{"compound": "trigonal Ca3RhGa2", "space_group": "P312", "method": "ML-DFT-r2SCAN", "predicted band gap [eV]": 0.00}
{"compound": "orthorhombic Na3Cr7Te28Se11", "space_group": "C2221", "method": "ML-r2SCAN+rVV10", "predicted band gap [eV]": 0.00}